Rough figures, taken from calculations and perturbed at random

monoclinic HfO2, O vacancy with the Sr_Hf substitutional defect as its nearest neighbour
functional: approximate HSE06
remark: the host may rearrange around Sr_Hf–v_O(+2); a lower state of Sr_Hf–v_O(+2) may be missing
energy of the +2/0 transition below the conduction band bottom: 4.43 eV